Q: What does ML-r2SCAN+U and HSE06 give for Fe15O16 [C2/m]?
A: The ε_inf is 5.45.

Task: estimate the ML-DFT-r2SCAN result for Be₂ZrF₈ [I4̄2m].
Answer: predicted band-gap energy 6.77 eV